Approximate values from a learned model for possibly hypothetical materials (not simulated directly)

When a Mo3Re gate electrode on a-ZrO2 is calculated with ML-DFT-r2SCAN (remark: a learned potential made the glass; this method failed a lab check), the effective work function is 4.0 eV.